Rough figures, taken from calculations and perturbed at random

Q: What does approximate hybrid DFT (HSE06) give for a fluorine interstitial next to a hafnium dopant on a silicon site in low quartz (silica) (remark: the host may rearrange around Hf_Si–F_i(0); Hf_Si–F_i can rearrange into a lower defect)?
A: The (-/0) defect level above the top of the valence band is 1.95 eV.